A fitted model's guesses for real and hypothetical materials (not simulated directly):

[ML-r2SCAN+rVV10 with HSE06 band edges] rhombohedral Fe2O3 (0001)/tetragonal BaTe3 (001): valence band offset (Fe2O3 relative to BaTe3) = -0.56 eV
[ML-HSE06 + spin-orbit coupling] In0.125Al0.875As0.3125Sb0.6875/InP heterojunction, strained to InP (001) (remark: this method failed a lab check): conduction band offset (InP relative to In0.125Al0.875As0.3125Sb0.6875) = -0.62 eV